Estimates, from a fitted model

For each compound: ML-estimated index of refraction; ML-estimated static permittivity
LaNa$_2$NO$_5$ is 1.67 11.1
Y$_{0.03}$HgH$_4$N$_{0.97}$Cl$_3$ is 1.76 8.3
K$_8$Al$_2$O$_7$ is 1.61 8.7
NaMoH$_2$NSO$_6$ is 1.68 5.8
Li$_2$NiF$_4$ is 1.42 5.9
Rb$_2$TiHF$_7$ is 1.42 6.4
Zn2CSnN4 is 2.10 9.6
NaSmO$_2$ is 1.87 14.8
ClAgC$_2$O$_2$ (space group #148) is 1.76 5.6
Pb0.552Co0.0027Mn0.2703Sr0.175F2 (space group Fm-3m) is 1.64 17.6
Zn$_{0.7}$Mg$_{0.3}$Cl$_2$ is 1.68 5.8
Ba$_2$NiTi$_2$O$_7$ is 2.04 19.3
Ca$_3$(AsO$_4$)$_2$ is 1.74 14.8
AlCo2HO9V2 (space group P21/m) is 2.08 10.0
KAg(CRu)$_2$ is 2.80 11.6
HfS$_{1.89}$Te$_{0.11}$ is 3.01 27.2